Rough figures, taken from calculations and perturbed at random

approximate HSE06 run on monoclinic HfO2, single N interstitial and a single Nb atom replacing Hf on neighbouring sites (remark: Nb_Hf–N_i(-2) can rearrange into a lower defect; Nb_Hf–N_i(-3) can rearrange into a lower defect; Nb_Hf–N_i can rearrange into a lower defect) finished: -2/-3 ionization level above the VBM = 5.34 eV